Estimates, from a fitted model

# ML-estimated high-frequency permittivity; ML-estimated thermal conductivity [W/(m K)]; ML-estimated melting point [K]; ML-estimated energy gap [electron volts]
V₂TiO₇: 4.5 3.94 1414 2.3
ScCsS₂: 5.1 1.78 1730 3.2
ScCsSe₂O₈: 2.8 2.09 1174 4.9
Pb₂SnAgTl₃Br₁₀: 5.4 0.203 603 2.4
Er₃PrNa₄O₈: 3.4 2.81 2082 5.6
Fe₂Al₂SrO₇: 3.3 4.08 1865 2.8
La₂Sr₃P₄: 9 1.55 1815 1.1
In₂FeTe₄: 10 1.67 1029 0.9